Surrogate-model predictions for possibly hypothetical materials.

ML-r²SCAN gives the sodium calcium protactinium sulfide Na₃Ca₂PaS₆ in C2/m (300 K) a lattice thermal conductivity at a grain size of 100 nm of 2.09 W/(m·K).
ML-r²SCAN gives SrSO4 in P21/c a me* (DOS) of 0.49 m_0.
ML-r²SCAN predicts that La₈Mg₈Si₁₆Pd₇Ru in I4̄2m has a resistivity × MFP, worst axis of 77 ×10⁻¹⁶ Ω m².
ML-r²SCAN+U predicts that BaSrMn2O2F8 in I4/mmm has a bulk modulus of 85 GPa.
ML-r²SCAN+U gives the neodymium nickel manganese oxide Nd₂NiMnO₆ in R3̄ (300 K) a heat-capacity-weighted anharmonic phonon linewidth as a percentage of frequency of 3.33.
ML-r²SCAN predicts that Be2ZnZrS5 in Cmc21 (at 300 K) has a 90% thermal conductivity accumulation frequency of 135 1/cm.
ML-r²SCAN+rVV10 predicts that YF₃(001) covered by Cu(111) has an interface spacing of 2.17 angstrom.
ML-r²SCAN gives the niobium aluminum gallium silicide Nb₂Al₄Ga₃Si₂₈ in Cmmm an ε2 at 3 eV excluding the intraband (Drude) term of 21.7.
ML-r²SCAN+U+rVV10 and HSE06 gives Ca₂AlO₃Br in Imma a n of 1.81.
ML-r²SCAN gives S11H13NO4 in C2/c an Eg (r2SCAN, no SOC) of 2.98 eV.
ML-r²SCAN predicts that CaFe₂OS₂ in Pmmn has a conduction-band effective mass along c of 6.9 m_0.
ML-r²SCAN predicts that the magnesium zirconium bismuth nitride Mg₂₉Zr₆BiN₄ in P3m1 has a total magnetic moment per atom of 0.000 Bohr magnetons per atom.
ML-r²SCAN gives intermetallic Y₃Cu₂Al₇ in R3̄m a maximum spin moment within an atomic sphere of 0.24 μB.
ML-r²SCAN gives Ca2Ag4GaGe3 in P-4m2 an ε2 at 1.5 eV excluding the intraband (Drude) term of 14.8.
ML-r²SCAN gives intermetallic ScMg₂Pt₄Al in R3̄m a real part ε1 of the complex permittivity for 633 nm light of -9.4.
ML-r²SCAN+U gives the magnesium zinc sulfide MgZn₂S₄ in I4₁/amd (300 K) a heat-capacity-weighted anharmonic phonon linewidth as a percentage of frequency of 1.99.